Rough figures, taken from calculations and perturbed at random

[approximate HSE06] 2H-WS2 in P63/mmc, N in place of one S atom: transition level below conduction band (0/-1) = 1.59 eV
[approximate HSE06] silicon, substitutional zinc on the silicon sublattice beside antimony substituting for silicon: E_B (neutral) = 2.06 eV